Values estimated by a neural network for possibly hypothetical materials (not simulated directly):

Calculations on Ir(111)/BaF2(110) with ML-r²SCAN+rVV10 (remark: this method failed a lab check) yield a work of separation (WoS) of 0.47 J m⁻².
Calculations on Ir(111) on ZrN(110) (rock salt structure) with ML-r²SCAN+rVV10 (remark: this method failed a lab check) yield a work of separation (WoS) of 4.14 J m⁻².